Estimates for ideal, clean interfaces

surrogate r2SCAN+rVV10 predicts that Pm-3m MgPd(110) on I-42m Cu2HgGeS4(110) (remark: this method failed a lab check: work of separation) has a work of separation per unit area of 1.6 J/m2.

surrogate r2SCAN+rVV10 gives a cubic C(100)/t-ZrO2(100) junction a work of separation per unit area of 1.47 J/m2.

surrogate r2SCAN+rVV10 predicts that a Na(110)/InSe(0001) (P-6m2) junction (remark: this method failed a lab check: work of separation) has a work of separation per unit area of 0.64 J/m2.

surrogate r2SCAN+rVV10 predicts that an YMg(111)/CrCl3(0001) junction (remark: this method failed a lab check: work of separation) has a work of separation per unit area of 0.82 J/m2.